Predictions of a model fitted to DFT for materials that may not exist (not calculations).

Within an ML model of a dielectric-dependent hybrid+SOC, the Sr₀.₅Ba₀.₅ZrO₃/Y₀.₅La₀.₅ScO₃ interface on Sr₀.₅Pb₀.₅Zr₀.₂₅Ge₀.₇₅O₃(001) (remark: this method failed a lab check) is found to have an electron barrier from the first layer into the second of 1.37 eV.

Within ML-r2SCAN+rVV10, Hf₃Mg₂₈S₁₂Te₂₂ (P6₂22) (remark: without LO-TO splitting) is found to have a highest zone-center phonon frequency of 383 cm⁻¹.

amorphous Fe57Co33B10 was studied in ML-r2SCAN meta-GGA (remark: a learned potential made the glass), where its density equals 7.88 g/cm³.

Nb3La (Cmcm) was studied in ML-r2SCAN meta-GGA, where its formation energy equals 0.14 eV per atom.

Mn2Co2GaAl3 (C2/m) was studied in ML-r2SCAN meta-GGA, where its shear modulus equals 80 GPa.

Au₂Si₂Sn (P6₃/mmc) was studied in ML-r2SCAN meta-GGA, where its shear modulus equals 28.3 GPa.

Within ML-r2SCAN, quasi-harmonic to first order, InP₃Ti₂ (P3̄m1) is found to have a mean linear thermal expansion at 300 K by r2SCAN of 15.3 10⁻⁶/K.

ScRu2Ta (P4/mmm) was studied in ML-r2SCAN meta-GGA, where its formation energy equals -0.68 eV per atom.